Throughout this document, values are a machine-learned model's estimates of what the named functional would produce, not calculations or measurements. Some random noise has been added.

In surrogate HSE06, the pair binding energy associated with substitutional P in the first coordination shell of one Cl atom in place of a host Ge atom in germanium (remark: all defects neutral) is about 1.3 eV.
The surrogate HSE06 number for the interstitial detachment energy (cost of moving the added interstitial far from the cluster, all species neutral) of the defect in germanium made by adding the Zr_i defect to the dopant-decorated vacancy P4V is 3.1 eV.
The entry for interstitial Mn and Cu on the Ge sublattice on neighbouring sites in Ge (remark: all defects neutral) records the surrogate HSE06 pairwise binding energy as 1.8 eV.
What does surrogate HSE06 give for the defect-pair binding energy of Br occupying one Ge site immediately neighbouring Si on the Ge sublattice in germanium (remark: all defects neutral)? about 0.5 eV.
Surrogate HSE06 predicts the sequential binding energy (energy with which the preformed neutral cluster holds one further neutral interstitial) for the vacancy-dopant cluster Zn3V in Ge (Fd-3m) after capturing an extra Mo atom between lattice sites to be about 2.1 eV.
The value we adopt for the surrogate HSE06 pairing energy (isolated neutral defects minus neutral pair, positive if bound) of the O_Ge substitutional defect as a nearest neighbour of an extra O atom between lattice sites in SiGe (F-43m) is 2.8 eV.
The surrogate HSE06 functional places the pair stabilization energy (energy saved by combining two neutral defects into a neutral complex) for the 1NN complex of Se at a site normally held by Ge with the Bi_Si substitutional defect in SiGe at 1.2 eV.
The surrogate HSE06 functional places the neutral complex binding energy for a pair of adjacent defects in SiGe, ordered as zinc blende (the real alloy is random) comprising the Hf interstitial and Br occupying one Si site at 2.3 eV.
The surrogate HSE06 functional places the incremental binding energy (separate cluster and interstitial minus the combined complex, all neutral) for a single Nb interstitial held at a vacancy decorated with three Sb on adjacent substitutional sites in Ge at 1.9 eV.
Next is a complex of Ag at a site normally held by Si and a single Bi atom replacing Si at nearest-neighbour separation in silicon (remark: all defects neutral), where surrogate HSE06 puts the pair binding energy at about 1.7 eV.
For a system consisting of a single S interstitial paired with an extra Mn atom between lattice sites at nearest-neighbour distance in Si, the surrogate HSE06 association energy (energy released on pairing, with all species neutral) is 1.0 eV.
Applied to interstitial Au in the first coordination shell of an extra N atom between lattice sites in Si (remark: all defects neutral), surrogate HSE06 gives the pair binding energy as about 1.56 eV.
In this work, the pairwise binding energy for silicon containing one Ni atom in place of a host Si atom and interstitial Ni as nearest neighbours (remark: all defects neutral) at the surrogate HSE06 level is 1.4 eV.
